Calculated results with some random noise added

crystal; space group; case; method; remark; result
α-Al2O3; -; nearest-neighbour pair of one C atom in place of a host O atom and the C-on-O substitution; approximate HSE06; a level of C_O–C_O may be missing; energy released by the reaction C_O(0) + C_O(+2) → C_O–C_O(+2) 5.44 eV
monoclinic HfO2; P21/c; Si on the Hf site beside a F_O substitution; approximate HSE06; -; charge-neutral pair binding energy 1.24 eV
α-quartz SiO2; -; Sn occupying one Si site and Ga at a site normally held by Si on neighbouring sites; approximate HSE06; the host may rearrange around Ga_Si–Sn_Si(+1); binding energy (positive if they attract) (Ga_Si(+1) + Sn_Si(0) → Ga_Si–Sn_Si(+1)) -0.09 eV
monoclinic ZrO2; P21/c; F on O's site next to N on O's site; approximate HSE06; F_O–N_O(+5) may not be converged; +5/+3 ionization level above the VBM 1.26 eV